{"formula": "ScSe₂", "sg": "P2₁/c", "case": "(100) surface plane", "xc": "an ML model of the study of adsorption in HSE06 (starting from r2SCAN+rVV10's structures)", "adsorption energy of O by HSE06 [eV]": 1.31}